Compound, Symmetry, Case, Functional, Remark, Ionisation energy [eV]
Sr-hardystonite (O7Si2Sr2Zn), -, "(1 1 0) surface plane, from the bulk band edges", ML-HSE06, -, 7.06
monoclinic Tb4Te15Y6, No. 12, "(0 0 1) surface plane, from the bulk band edges", ML-r2SCAN+rVV10, 4f levels left out, 5.35
monoclinic Bi2SrTe4, No. 12, "(2 0 -1) surface plane, from the bulk band edges", ML-r2SCAN, -, 5.25
tetragonal BN3Sr3, No. 123, "(2 1 0) surface plane, from the bulk band edges", ML-r2SCAN, -, 1.88
orthorhombic Ca2N3Sb, No. 36, "(0 1 0) surface plane, from the bulk band edges", ML-HSE06, -, 4.34
monoclinic Bi2CaO4, No. 12, "(2 0 1) surface plane, from the bulk band edges", ML-r2SCAN+rVV10, -, 5.34
triclinic AgC3O2N4H3, No. 2, "(0 1 0) surface plane, from the bulk band edges", ML-HSE06, -, 6.84
monoclinic Al4O7Sn, No. 15, "(1 0 0) surface plane, from the bulk band edges", ML-r2SCAN, -, 5.88
monoclinic H2Mg3Nb4O16Sr2, No. 14, "(0 1 0) surface plane, from the bulk band edges", ML-r2SCAN+U, -, 6.88
monoclinic F5ScTl2, No. 15, "(3 1 0) surface plane, from the bulk band edges", ML-r2SCAN, -, 6.67
orthorhombic CdO3Sr2, No. 62, "(1 0 0) surface plane, from the bulk band edges", ML-HSE06, -, 5.22
monoclinic Al4CaO7, No. 15, "(1 1 0) surface plane, from the bulk band edges", ML-HSE06, -, 7.15
SrCaSn, Pnma, "(100) surface, from the bulk band edges", ML-HSE06, -, 2.36
rhombohedral CeO6Sr4, No. 167, "(0001) surface plane, from the bulk band edges", ML-r2SCAN, -, 4.20
tetragonal GeLaLiO4, No. 129, "(1 0 0) surface plane, from the bulk band edges", ML-HSE06, -, 6.82
orthorhombic CuF5Zn2, No. 63, "(0 2 3) surface plane, from the bulk band edges", ML-HSE06, -, 6.46
tetragonal H4SrZn, No. 88, "(3 1 0) surface plane, from the bulk band edges", ML-r2SCAN, -, 5.67
monoclinic B4O7Sn, No. 9, "(0 1 0) surface plane, from the bulk band edges", ML-r2SCAN, -, 6.46
monoclinic NaO6OsPr2, No. 14, "(0 1 0) surface plane, from the bulk band edges", ML-HSE06, 4f levels left out, 5.78
monoclinic Li2MgO4Si, No. 7, "(1 0 0) surface plane, from the bulk band edges", ML-HSE06, -, 7.42
monoclinic Ba3Bi3Sc, No. 12, "(0 0 1) surface plane, from the bulk band edges", ML-r2SCAN+rVV10, -, 3.06
tetragonal Na2O5SnTi, No. 129, "(1 1 1) surface plane, from the bulk band edges", ML-HSE06, -, 6.41
MgHgP2O7, P-1, "(101) surface, from the bulk band edges", ML-HSE06, -, 8.48
monoclinic At3Ga, No. 12, "(1 0 0) surface plane, from the bulk band edges", ML-r2SCAN, -, 5.83